Estimated by a model fitted to DFT

At the ML-estimated DFT (r2SCAN) level, Si-vacancy-assisted migration of Si-site Ba in 4H-SiC (P6_3mc) (doubly negative) shows a migration barrier of 3.83 eV.
At the estimated hybrid DFT (HSE06) level, the B_{Ga}-Ta_{Ga} associate in β-Ga2O3 (remark: shallow levels aren't counted) shows a charge-state transition level (1+/2+) referenced to the VBM of 3.39 eV.
According to surrogate hybrid DFT (HSE06), Ge on B's site next to Si on N's site in h-BN (P63/mmc) has a pairing energy for (Ge_{B}-Si_{N}) (q = -2) formed from Ge_{B} (q = -1) + Si_{N} (q = -1) (isolated defects minus complex) of 0.31 eV.
At the ML-predicted hybrid DFT (HSE06) level, the Ge_{Al}-Na_{Al} associate in θ-Al2O3 (remark: shallow levels aren't counted) shows a charge-state transition level (1-/0) referenced to the VBM of 1.11 eV.
At the ML-predicted DFT (r2SCAN) level, Nb migration by the interstitial mechanism in MoS2 (P63/mmc) (bulk 2H, charge +2) shows a migration barrier of 1.55 eV.
At the estimated hybrid DFT (HSE06) level, Al diffusing interstitially in monoclinic ZrO2 (P2_1/c) (singly positive) shows a migration barrier of 2.41 eV.
According to ML-hybrid DFT (HSE06), the Mn_{Hf}-W_{Hf} associate in HfZrO4 (Pc) (an ordered alloy) (remark: shallow levels aren't counted) has a charge-state transition level (0/1+) referenced to the VBM of 2.45 eV.
At the ML-hybrid DFT (HSE06) level, the I_{N}-Si_{N} associate in wurtzite GaN shows a pairing energy for (I_{N}-Si_{N}) (q = +1) formed from I_{N} (q = +2) + Si_{N} (q = -1) (isolated defects minus complex) of 1.02 eV.
At the estimated hybrid DFT (HSE06) level, Co diffusing interstitially in bixbyite Sc2O3 (Ia-3) (triply positive) shows a migration barrier of 1.95 eV.
At the estimated hybrid DFT (HSE06) level, the Ca_{Ti}-Fe_{Ti} associate in antiferrodistortive SrTiO3 shows a pairing energy for (Ca_{Ti}-Fe_{Ti}) (q = +1) formed from Ca_{Ti} (q = 0) + Fe_{Ti} (q = +1) (isolated defects minus complex) of 0.26 eV.
At the estimated hybrid DFT (HSE06) level, O on Hf's site next to interstitial Hf in HfO2 (Pca21) (remark: shallow levels aren't counted) shows a charge-state transition level (0/2+) referenced to the VBM of 3.32 eV.
At the ML-predicted hybrid DFT (HSE06) level, the As_{Zr}-Zn_{Zr} associate in ZrSiO4 (I4_1/amd) (remark: shallow levels aren't counted) shows a charge-state transition level (3-/1-) referenced to the VBM of 4.19 eV.
According to ML-estimated hybrid DFT (HSE06), the Li_{Zn}-Co_{i} associate in cubic ZnS has a pairing energy for E_F at midgap (isolated defects minus complex) of 0.78 eV.
According to ML-estimated hybrid DFT (HSE06), the Zr_{Zn}-Co_{i} associate in wurtzite ZnO (P6_3mc) has a pairing energy for neutral defects (isolated defects minus complex) of -0.65 eV.
At the ML-predicted hybrid DFT (HSE06) level, the V_{Al}-V_{Al} associate in 2H-AlN shows a pairing energy for (V_{Al}-V_{Al}) (q = -6) formed from V_{Al} (q = -3) + V_{Al} (q = -3) (isolated defects minus complex) of -2.89 eV.
At the estimated hybrid DFT (HSE06) level, Ga on Ge's site next to Sn on Ge's site in α-quartz GeO2 (P3121) shows a pairing energy for (Ga_{Ge}-Sn_{Ge}) (q = 0) formed from Ga_{Ge} (q = 0) + Sn_{Ge} (q = 0) (isolated defects minus complex) of 0.17 eV.
At the surrogate hybrid DFT (HSE06) level, Ag on Si's site next to Ag on Si's site in beta-Si3N4 (P63/m) (remark: shallow levels aren't counted) shows a charge-state transition level (4-/3-) referenced to the VBM of 2.92 eV.
At the estimated hybrid DFT (HSE06) level, P on In's site next to interstitial vanadium (V, which isn't a vacancy) in InGaZnO4 (P2/m) (an ordered alloy) shows a pairing energy for (P_{In}-vanadium_{i}) (q = +5) formed from P_{In} (q = +2) + vanadium_{i} (q = +3) (isolated defects minus complex) of -0.78 eV.
At the surrogate hybrid DFT (HSE06) level, the Li_{Be}-V_{O} associate in wurtzite BeO (P6_3mc) (remark: shallow levels aren't counted) shows a charge-state transition level (1-/0) referenced to the VBM of 5.14 eV.
At the ML-estimated hybrid DFT (HSE06) level, a defect pair of Fe replacing Ce and P replacing O in fluorite CeO<sub>2</sub> (remark: shallow levels aren't counted) shows a charge-state transition level (1-/1+) referenced to the VBM of 2.4 eV.
According to ML-hybrid DFT (HSE06), the Zr_{Ga}-Cl_{i} associate in zinc-blende GaAs (F-43m) (remark: shallow levels aren't counted) has a charge-state transition level (0/2+) referenced to the VBM of 0.42 eV.
According to ML-estimated hybrid DFT (HSE06), Ge migration by the interstitial mechanism in SiO2 (P3221) (α-quartz, charge +4) has a migration barrier of 0.56 eV.
At the estimated hybrid DFT (HSE06) level, Be on C's site next to Te on C's site in C (Fd-3m) shows a pairing energy for (Be_{C}-Te_{C}) (q = +2) formed from Be_{C} (q = 0) + Te_{C} (q = +2) (isolated defects minus complex) of 4.11 eV.
At the surrogate hybrid DFT (HSE06) level, Sr on Y's site next to interstitial Cl in cubic Y2O3 (Ia-3) shows a pairing energy for (Sr_{Y}-Cl_{i}) (q = +1) formed from Sr_{Y} (q = 0) + Cl_{i} (q = +1) (isolated defects minus complex) of 0.81 eV.